Al–Sn–Hf–Ga–O glass (11.5 at.% Al, 10.1 at.% Sn, 10.1 at.% Hf, 4.3 at.% Ga and 64 at.% O) by ML-r²SCAN (remark: a learned potential made the glass) → DC dielectric constant 13.6
LiTeS glass (atomic ratio Li:Te:S = 24:25:51) by ML-r²SCAN (remark: a learned potential made the glass) → DC dielectric constant 17.1
Al–Y–Sr–O–N glass (24.6 at.% Al, 14.6 at.% Y, 6.4 at.% Sr, 32.6 at.% O and 21.7 at.% N) by ML-r²SCAN (remark: a learned potential made the glass) → DC dielectric constant 13.8
Si–Al–B–Sr–O–N glass (21.6 at.% Si, 9 at.% Al, 5.7 at.% B, 4.5 at.% Sr, 37.9 at.% O and 21.3 at.% N) by ML-r²SCAN (remark: a learned potential made the glass) → DC dielectric constant 7.28
In–Ca–O–N glass (27.8 at.% In, 19.3 at.% Ca, 36.5 at.% O and 16.4 at.% N) by ML-r²SCAN (remark: a learned potential made the glass) → DC dielectric constant 16.5
amorphous Ta78Sr22 oxynitride with 35% N by ML-r²SCAN (remark: a learned potential made the glass) → DC dielectric constant 20.2
AlSeS glass (atomic ratio Al:Se:S = 48:48:4) by ML-r²SCAN (remark: a learned potential made the glass) → DC dielectric constant 9.7
Mg–In–W–O glass (25.2 at.% Mg, 11.8 at.% In, 5 at.% W and 58 at.% O) by ML-r²SCAN (remark: a learned potential made the glass) → DC dielectric constant 13.9
Si–Y–Te–O glass (15.9 at.% Si, 11.6 at.% Y, 7.8 at.% Te and 64.7 at.% O) by ML-r²SCAN (remark: a learned potential made the glass) → DC dielectric constant 10.7
Zn–W–P–O glass (28.2 at.% Zn, 6.4 at.% W, 5.2 at.% P and 60.2 at.% O) by ML-r²SCAN (remark: a learned potential made the glass) → DC dielectric constant 11.5
amorphous Hf89Fe11 oxide by ML-r²SCAN (remark: a learned potential made the glass) → DC dielectric constant 19.1
amorphous Si51Mo49 oxide by ML-r²SCAN (remark: a learned potential made the glass) → DC dielectric constant 6.94
Si–Y–Hf–O–N glass (25 at.% Si, 10.2 at.% Y, 3.9 at.% Hf, 36.5 at.% O and 24.4 at.% N) by ML-r²SCAN (remark: a learned potential made the glass) → DC dielectric constant 11.3
Al–Si–O–N glass (38.6 at.% Al, 5.8 at.% Si, 27.8 at.% O and 27.8 at.% N) by ML-r²SCAN (remark: a learned potential made the glass) → DC dielectric constant 9.3
Si–Mg–O–N glass (32.7 at.% Si, 11.5 at.% Mg, 13.4 at.% O and 42.4 at.% N) by ML-r²SCAN (remark: a learned potential made the glass) → DC dielectric constant 9.1
Bi–Si–O glass (21.8 at.% Bi, 15.2 at.% Si and 63 at.% O) by ML-r²SCAN (remark: a learned potential made the glass) → DC dielectric constant 16.4
GeAsTeSe glass (atomic ratio Ge:As:Te:Se = 19:23:20:38) by ML-r²SCAN (remark: a learned potential made the glass) → DC dielectric constant 12.9
amorphous Al45Hf27La16Sr12 oxide by ML-r²SCAN (remark: a learned potential made the glass) → DC dielectric constant 14.3
Al–Ti–B–O glass (15.1 at.% Al, 11.7 at.% Ti, 10.9 at.% B and 62.3 at.% O) by ML-r²SCAN (remark: a learned potential made the glass) → DC dielectric constant 10.7
Sn–Zn–O glass (28.8 at.% Sn, 6.8 at.% Zn and 64.4 at.% O) by ML-r²SCAN (remark: a learned potential made the glass) → DC dielectric constant 14.7
Y–Si–B–O glass (17.6 at.% Y, 16.5 at.% Si, 2.6 at.% B and 63.3 at.% O) by ML-r²SCAN (remark: a learned potential made the glass) → DC dielectric constant 10.6
Al–B–O–N glass (26.9 at.% Al, 15.8 at.% B, 44.2 at.% O and 13.2 at.% N) by ML-r²SCAN (remark: a learned potential made the glass) → DC dielectric constant 7.33
B–P–Sr–O glass (28.2 at.% B, 5.8 at.% P, 4.6 at.% Sr and 61.4 at.% O) by ML-r²SCAN (remark: a learned potential made the glass) → DC dielectric constant 5.14
Sn–Hf–In–Ga–O glass (20.6 at.% Sn, 7.9 at.% Hf, 3.8 at.% In, 2.1 at.% Ga and 65.7 at.% O) by ML-r²SCAN (remark: a learned potential made the glass) → DC dielectric constant 15.5
Si–Zr–Al–Na–O glass (17.4 at.% Si, 7.4 at.% Zr, 7.1 at.% Al, 5.2 at.% Na and 62.9 at.% O) by ML-r²SCAN (remark: a learned potential made the glass) → DC dielectric constant 7.47
Zn–Ga–Sn–O glass (22.2 at.% Zn, 12 at.% Ga, 8.5 at.% Sn and 57.3 at.% O) by ML-r²SCAN (remark: a learned potential made the glass) → DC dielectric constant 13.3
Zr–Ti–O glass (24.7 at.% Zr, 8.7 at.% Ti and 66.7 at.% O) by ML-r²SCAN (remark: a learned potential made the glass) → DC dielectric constant 25.2
Al–Mg–O–N glass (25.1 at.% Al, 22.3 at.% Mg, 37.9 at.% O and 14.7 at.% N) by ML-r²SCAN (remark: a learned potential made the glass) → DC dielectric constant 9.7
La–Al–O–N glass (25.3 at.% La, 16.8 at.% Al, 47.5 at.% O and 10.4 at.% N) by ML-r²SCAN (remark: a learned potential made the glass) → DC dielectric constant 20.6
amorphous Mg71Co25H4 at 2.377 g/cm³ by ML-r²SCAN (remark: a learned potential made the glass) → DC dielectric constant 14.8
Ta–In–Ti–O glass (17.7 at.% Ta, 11 at.% In, 3.5 at.% Ti and 67.8 at.% O) by ML-r²SCAN (remark: a learned potential made the glass) → DC dielectric constant 18.7
Ge–La–Zr–Nb–O glass (14.3 at.% Ge, 8.5 at.% La, 6.5 at.% Zr, 4.8 at.% Nb and 66 at.% O) by ML-r²SCAN (remark: a learned potential made the glass) → DC dielectric constant 16.0